Estimated by a model fitted to DFT

1. monoclinic HfO2 [P21/c], In on Hf's site next to interstitial N: surrogate HSE06 binding energy E$_b$ (Fermi level at the host's own trapped hole's level, energy cost of separating the pair) 0.65 eV